Surrogate-model predictions

SnO₂(110)/InOF(011) junction by ML-predicted r²SCAN+rVV10 -> work of separation 1.68 J/m²
PdTe(10-10)/InGaAs₂(100) [zincblende (110)] junction by ML-predicted r²SCAN+rVV10 (remark: this method failed a lab check: work of separation) -> work of separation 1.04 J/m²
P63/mmc Be(0001) on Fm-3m Tl2PtCl6(100) by ML-predicted r²SCAN+rVV10 (remark: this method failed a lab check: work of separation) -> work of separation 0.3 J/m²
Bi(0001)/In₆WO₁₂(0001) junction by ML-predicted r²SCAN+rVV10 (remark: this method failed a lab check: work of separation) -> work of separation 0.47 J/m²
InVO₄(010)/cubic C(111) junction by ML-predicted r²SCAN+rVV10 -> work of separation 2.65 J/m²
Fm-3m Rh(100) on I4/mmm La2BiO2(101) by ML-predicted r²SCAN+rVV10 -> work of separation 2.46 J/m²
I-42d CuGaS2(103) on Pnma CaH2(001) by ML-predicted r²SCAN+rVV10 -> work of separation 0.69 J/m²
Ce(001) on AlF3(01−12) (rhombohedral trifluoride structure) by ML-predicted r²SCAN+rVV10 (remark: this method failed a lab check: a work of adhesion's change between two substrates) -> work of separation 1 J/m²
I4/mmm Pt2Si(101) on Pm-3m TiRu(100) by ML-predicted r²SCAN+rVV10 -> work of separation 4.12 J/m²
TbZn(100)/TbMg(100) junction by ML-predicted r²SCAN+rVV10 -> work of separation 2.46 J/m²
Sn(100)/Ca₂SnO₄(111) junction by ML-predicted r²SCAN+rVV10 (remark: this method failed a lab check: work of separation) -> work of separation 0.83 J/m²
Im-3m Ta(111) on P-4m2 AlInP2(001) [zincblende (100)] by ML-predicted r²SCAN+rVV10 (remark: this method failed a lab check: work of separation) -> work of separation 3.49 J/m²